Q: What does ML-r2SCAN with hybrid band edges give for the Be0.8Ta0.2O1.11N0.12/InGaAs2 interface (remark: a learned potential made the glass; this method failed a lab check)?
A: The conduction band discontinuity (insulator relative to the semiconductor) is 2.8 eV.

Task: estimate the ML-r2SCAN result for LaYIn2Fe2O8 (space group C2/c).
Answer: formation energy from the elements -2.3 eV per atom